GaRh4Mn3 (space group I4/mmm, tetragonal) by ML-DFT (r2SCAN) -> B0 191 GPa
GaZnNi4 (space group P3m1, trigonal) by ML-DFT (r2SCAN) -> B0 186 GPa